SrSb₂O₄ (space group C2); ML-r2SCAN and r2SCAN+rVV10; εs: 10.5
GaMnCuS₃ (space group I4̄2d), As replacing Cu; ML-HSE06 hybrid DFT (remark: further charges may be stable); (-/0) level relative to the valence band maximum: 2.15 eV
Zr₃Hf₂N₄ (space group P3̄m1); ML-r2SCAN, quasi-harmonic to first order; mean linear thermal expansion coefficient at room temperature from r2SCAN: 6.4 ×10⁻⁶ K⁻¹
MnFe2Co3 (space group P4/mmm), Co and Fe on each other's sites, charge: 0; ML-r2SCAN meta-GGA; formation energy of a close antisite pair: 0.34 eV